Estimated by a model fitted to DFT

- quartz-type GeO2, Li substituting for Ge next to a Si atom occupying an O site: ML-HSE06 pair binding energy for a Fermi level at the conduction band's bottom -1.11 eV
- hexagonal GaN, vacancy of Ga next to interstitial N: ML-estimated HSE06 charge-neutral pair binding energy 4.8 eV
- hexagonal La2O3, C_La substitution next to C replacing a La atom: ML-estimated HSE06 pair binding energy (C_La(+1) + C_La(+1) → C_La–C_La(+2)) 1.2 eV
- CaF2 (space group Fm-3m), interstitial Cr in the first coordination shell of Zn at a site normally held by Ca: surrogate HSE06 binding energy of the complex formed via Zn_Ca(0) + Cr_i(+3) → Zn_Ca–Cr_i(+3) 0.81 eV
- wurtzite BeO (space group P63mc), complex of Te on the O site and Zr substituting for Be: surrogate HSE06 defect-pair binding energy for Te_O(0) + Zr_Be(0) → Te_O–Zr_Be(0) 1.65 eV
- cubic In2O3, N_O-P_O complex: ML-estimated HSE06 binding energy (positive if they attract) (Fermi level at mid-gap) 2.59 eV
- HfZrO4 (space group Pc), Ti_Zr-Y_Zr pair, an ordered alloy: ML-HSE06 pair binding energy (Ti_Zr(-1) + Y_Zr(-1) → Ti_Zr–Y_Zr(-2)) -0.11 eV
- Si-I, F on Si's site next to Ga on Si's site: ML-predicted HSE06 energy released by the reaction F_Si(+2) + Ga_Si(-1) → F_Si–Ga_Si(+1) 1.76 eV